Estimates, from a fitted model

# ML-estimated band gap [electron-volts]; ML-estimated incompressibility [GPa]; ML-estimated volume per atom V₀ [Å³]; ML-estimated heat conductivity [W/(m K)]; ML-estimated Debye temperature [kelvin]
Ga0.6Al0.4As, 1.9 76 23 13 350
GeC, 2.6 198 11.9 536 740
AlSb0.12As0.88, 1.9 72 23 23 370
B2Te3, 1.6 23.2 25 6.7 190
K2Sb8S3, 1.3 22.3 31 1.0 160
AsRuSe, 1.0 135 17.3 11 430
GaFe4S9Sb, 0.66 56 19.6 2.6 310
Ag2CuBr4, 1.5 21.8 26 0.46 120
Mg0.92Hg0.08Se, 3.2 60 21 1.8 300
Lu2S1.2O1.8, 4.4 130 15.9 7.7 350
NiS0.96O0.04, 0.38 110 13.8 11 380
Tl4HgF6, 3.3 29.1 20 0.52 130
LaRh3O6, 1.1 187 11.7 5.0 410
EuCu3Sr4O12, 1.0 120 12.8 2.1 390
Ga1.9Sn0.1O3, 4.9 182 10.7 7.3 540
SrMgSnS4, 2.6 39.6 25 1.2 270
In1.7Ga0.3HgS4, 1.9 68 23 1.4 220
Sb3.79S2.9Se0.1, 1.0 33.3 26 0.8 200
BaMo2SeO9, 3.1 47.9 14.3 1.5 280
Ba0.64Sr0.36ZrO3, 5.0 151 14.4 3.4 530
ZnCdCu2S4, 1.6 74 19.7 3.8 290
Cs2SnI4.8Cl1.2, 1.6 10.2 42 0.40 100
Mg3Te2ZnGeSe4, 1.9 38.5 27 1.3 220
Nb4Tl2S11, 1.1 42.3 22 1.3 220